Neural-network predictions for known or invented materials (not simulated directly):

We ran ML-r²SCAN with HSE06's shift on amorphous Si0.62Al0.18Zr0.15Ti0.05O1.91 (remark: a learned potential made the glass; this method failed a lab check) and found that its estimated E_Tauc is 5.0 eV.

When amorphous Si67Ni33 oxynitride with 52% N is calculated with ML-r²SCAN with HSE06's shift (remark: a learned potential made the glass; this method failed a lab check), the estimated E_Tauc is 3.8 eV.

We ran ML-r²SCAN with HSE06's shift on amorphous silicon strontium boron oxynitride (Si0.79Sr0.12B0.09O0.648N0.792) (remark: a learned potential made the glass; this method failed a lab check) and found that its estimated E_Tauc is 4.9 eV.

When amorphous B0.86Si0.14Ox is calculated with ML-r²SCAN with HSE06's shift (remark: a learned potential made the glass; this method failed a lab check), the estimated E_Tauc is 8.0 eV.

We ran ML-r²SCAN with HSE06's shift on amorphous Pb0.78Mg0.16Ge0.06Ox (remark: a learned potential made the glass; this method failed a lab check) and found that its estimated E_Tauc is 2.7 eV.

We ran ML-r²SCAN with HSE06's shift on amorphous Ga0.57Sb0.22Ge0.11Se0.1 (remark: a learned potential made the glass; this method failed a lab check) and found that its estimated E_Tauc is 0.5 eV.

We ran ML-r²SCAN with HSE06's shift on amorphous Se0.59Sr0.41 (remark: a learned potential made the glass; this method failed a lab check) and found that its estimated E_Tauc is 2.6 eV.

We ran ML-r²SCAN with HSE06's shift on amorphous As6S67Te21Se6 (remark: a learned potential made the glass; this method failed a lab check) and found that its estimated E_Tauc is 1.3 eV.

We ran ML-r²SCAN with HSE06's shift on amorphous Ge44Te24Se32 (remark: a learned potential made the glass; this method failed a lab check) and found that its estimated E_Tauc is 0.7 eV.

We ran ML-r²SCAN with HSE06's shift on amorphous Se0.5Sc0.28In0.22 (remark: a learned potential made the glass; this method failed a lab check) and found that its estimated E_Tauc is 1.8 eV.

When amorphous boron silicon oxynitride (B0.63Si0.37O0.773N0.608) is calculated with ML-r²SCAN with HSE06's shift (remark: a learned potential made the glass; this method failed a lab check), the estimated E_Tauc is 5.0 eV.

When amorphous Si0.72P0.16Ge0.12O2.08 is calculated with ML-r²SCAN with HSE06's shift (remark: a learned potential made the glass; this method failed a lab check), the estimated E_Tauc is 6.3 eV.

We ran ML-r²SCAN with HSE06's shift on amorphous Ti55Al45 oxide (remark: a learned potential made the glass; this method failed a lab check) and found that its estimated E_Tauc is 4.2 eV.

When amorphous silicon yttrium oxynitride (Si0.71Y0.29O0.538N0.878) is calculated with ML-r²SCAN with HSE06's shift (remark: a learned potential made the glass; this method failed a lab check), the estimated E_Tauc is 4.4 eV.

When amorphous Fe84Ta16 oxide is calculated with ML-r²SCAN with HSE06's shift (remark: a learned potential made the glass; this method failed a lab check), the estimated E_Tauc is 4.0 eV.

When amorphous Nb0.51Ta0.42W0.07O2.54 is calculated with ML-r²SCAN with HSE06's shift (remark: a learned potential made the glass; this method failed a lab check), the estimated E_Tauc is 4.2 eV.